Estimates, from a fitted model

Furthermore, Lu3Ga4Si6 exhibits an ML-estimated highest phonon frequency of 336 cm⁻¹. Yes — the room-temperature ML-estimated highest optical phonon frequency of FeSb (iron monoantimonide) is 234 cm^-1.